Estimates, from a fitted model

Columns: ML-estimated second-order elastic constant C11 [GPa]; ML-estimated Debye characteristic temperature [kelvins]; ML-estimated shear modulus [GPa]; ML-estimated melting temperature T_m [K]
LuMg$_{13}$: 70 360 23.0 890
Co$_{0.95}$Rh$_{0.05}$Ni: 290 450 85 1700
Hf$_{3}$GaN$_{5}$: 380 450 117 2300
Mo$_{3}$Sb$_{6.4}$Te$_{0.6}$: 180 280 63 1500
Al$_{0.8}$Ni$_{5.056}$Co$_{1.264}$W$_{0.88}$: 300 430 97 1500
titanium dinitride (TiN$_{2}$): 516 900 194 2000
Sr$_{5}$Bi$_{2}$H$_{6}$O$_{11}$: 80 290 23.8 1100
LiBrO$_{3}$: 67 320 19.4 570
YPd: 130 240 30.9 1700
F6Na3Tl: 68 290 19.2 990
Cs$_{3}$ScBr$_{6}$: 27 130 6.8 980
GaCu2P3O11: 130 470 41.4 1300
Mo$_{0.21}$Pt$_{0.79}$: 400 300 110 1900
KSrF$_{4}$ (Fm$\bar{3}$m, No. 225): 65 280 15.1 880
KCsSeO$_{4}$ (P6$_{3}$, No. 173): 44 220 12.1 950
Dy$_{3}$PbI$_{11}$: 29 110 7.5 920
Fe$_{0.23}$Ni$_{0.77}$: 240 460 85 1700
Hf$_{5}$Ga$_{0.16}$Sn$_{2.25}$B$_{0.75}$: 230 270 71 2100
Rh0.43Pb2.57: 60 110 11.4 620
Ba$_{0.95}$La$_{0.05}$Na$_{2}$: 14 130 3.90 550
Co$_{0.5}$Cu$_{0.5}$: 210 390 61 1400
GdFeO4: 230 440 67 1600
Cd$_{2}$Si: 110 270 33.3 850
CaPdF$_{5.7}$Cl$_{0.3}$: 33 240 13.0 760
Ti$_{0.2}$Nb$_{0.8}$: 210 260 34.0 2200
ReTa: 503 350 152 3500
Cu0.1Ni0.9O: 300 550 82 1900
Ca0.75Eu0.25O0.96: 210 500 70 2400
Ag$_{0.93}$Au$_{0.07}$: 130 220 32.6 1200
Li$_{0.96}$Na$_{0.04}$Cl: 50 410 20.5 840
VFePd: 240 360 71 1500
Pd54Mn23Al23: 160 280 43.3 1600